* a-Sn15.8Al11.4In9.6O63.2: ML-r2SCAN with HSE06's shift (remark: a learned potential made the glass; this method failed a lab check) estimated Tauc band gap 2.71 eV